Machine-learning estimates, not calculations

Task: estimate the surrogate hybrid DFT (HSE06) result for a gallium substitutional on silicon paired with hydrogen in an interstitial position (Ga_Si–H_i) in low quartz (silicon(IV) oxide) (remark: shallow levels aren't counted).
Answer: trap level E_t − E_v (2-/0) 6.44 eV

Task: estimate the ML-estimated hybrid DFT (HSE06) result for fluorine in an interstitial position paired with manganese in an interstitial position (F_i–Mn_i) in diamond cubic elemental silicon (space group Fd-3m, No. 227) (remark: shallow levels aren't counted).
Answer: trap level E_t − E_v (+/2+) 0.09 eV

Q: What does ML-predicted hybrid DFT (HSE06) give for an arsenic substitutional on oxygen paired with hydrogen in an interstitial position (As_O–H_i) in magnesium monoxide (space group Fm-3m, No. 225) (remark: shallow levels aren't counted)?
A: The trap level E_t − E_v (2-/0) is 5.81 eV.

Task: estimate the ML-estimated hybrid DFT (HSE06) result for a carbon substitutional on hafnium paired with a lutetium substitutional on hafnium (C_Hf–Lu_Hf) in o-hafnium(IV) oxide (space group Pca21, No. 29) (remark: shallow levels aren't counted).
Answer: trap level E_t − E_v (2+/3+) 0.36 eV

Task: estimate the ML-hybrid DFT (HSE06) result for chromium in an interstitial position paired with lithium in an interstitial position (Cr_i–Li_i) in hexagonal gallium mononitride (remark: shallow levels aren't counted).
Answer: trap level E_t − E_v (2+/3+) 1.21 eV

Task: estimate the ML-predicted hybrid DFT (HSE06) result for a carbon substitutional on nitrogen paired with a carbon substitutional on nitrogen (C_N–C_N) in beta-trisilicon tetranitride (space group P63/m, No. 176) (remark: shallow levels aren't counted).
Answer: trap level E_t − E_v (0/+) 1 eV

Q: What does ML-predicted hybrid DFT (HSE06) give for a strontium substitutional on zirconium paired with a vacancy on the silicon sublattice (Sr_Zr–V_Si) in zirconium(IV) silicate (space group I41/amd, No. 141) (remark: shallow levels aren't counted)?
A: The trap level E_t − E_v (0/+) is 0.37 eV.

Task: estimate the ML-estimated hybrid DFT (HSE06) result for a lanthanum substitutional on indium paired with a silicon substitutional on indium (La_In–Si_In) in cubic diindium trioxide (remark: shallow levels aren't counted).
Answer: trap level E_t − E_v (+/2+) 0.44 eV

Task: estimate the ML-estimated hybrid DFT (HSE06) result for Zn on Al's site next to interstitial Ni in alpha-Al2O3 (space group R-3c) (remark: shallow levels aren't counted).
Answer: trap level E_t − E_v (2+/3+) 0.18 eV

Task: estimate the estimated hybrid DFT (HSE06) result for Cl on O's site next to interstitial vanadium (V, which isn't a vacancy) in rhombohedral LaAlO3 (space group R-3c) (remark: shallow levels aren't counted).
Answer: trap level E_t − E_v (2+/3+) 3.18 eV

Q: What does ML-hybrid DFT (HSE06) give for a carbon substitutional on tungsten paired with a scandium substitutional on tungsten (C_W–Sc_W) in 2H-tungsten(IV) selenide (space group P63/mmc, No. 194) (remark: shallow levels aren't counted)?
A: The trap level E_t − E_v (2-/-) is 0.75 eV.

Task: estimate the ML-estimated hybrid DFT (HSE06) result for a magnesium substitutional on beryllium paired with an oxygen self-interstitial (Mg_Be–O_i) in wurtzite beryllium monoxide (remark: shallow levels aren't counted).
Answer: trap level E_t − E_v (4-/2-) 9.33 eV

Q: What does ML-hybrid DFT (HSE06) give for an oxygen substitutional on carbon paired with lithium in an interstitial position (O_C–Li_i) in 4H-carborundum (space group P63mc, No. 186) (remark: shallow levels aren't counted)?
A: The trap level E_t − E_v (0/+) is 3.07 eV.

Task: estimate the ML-predicted hybrid DFT (HSE06) result for a sodium substitutional on indium paired with a tellurium substitutional on phosphorus (Na_In–Te_P) in zinc-blende indium monophosphide (remark: shallow levels aren't counted).
Answer: trap level E_t − E_v (-/0) 0.13 eV

Q: What does surrogate hybrid DFT (HSE06) give for Al on Ga's site next to interstitial Cu in β-Ga2O3 (space group C2/m) (remark: shallow levels aren't counted)?
A: The trap level E_t − E_v (-/+) is 4.12 eV.

Task: estimate the ML-hybrid DFT (HSE06) result for substitutional bismuth paired with potassium in an interstitial position (Bi_Ge–K_i) in diamond-cubic germanium (space group Fd-3m, No. 227) (remark: shallow levels aren't counted).
Answer: trap level E_t − E_v (0/2+) 0.62 eV